Estimated by a model fitted to DFT

surrogate HSE06 gives the nearest-neighbour pair of substitutional Zr on the Al site and Cu at an interstitial site in sapphire (Al2O3) (remark: shallow levels aren't counted) a +1/0 level below the conduction band minimum of 1.89 eV. ML-estimated HSE06 predicts that a complex of a single O interstitial and interstitial H at nearest-neighbour separation in wurtzite GaN has a binding energy of the neutral pair of 1.61 eV. ML-predicted HSE06 gives mobile interstitial B carrying total charge +1 in HfO2 (polar orthorhombic) a migration barrier of 1.4 eV. ML-HSE06 predicts that F occupying one Si site paired with the Ge-on-Si substitution at nearest-neighbour distance in diamond cubic Si [Fd-3m] has a binding energy for F_Si(+3) + Ge_Si(0) → F_Si–Ge_Si(+3) of 0.26 eV.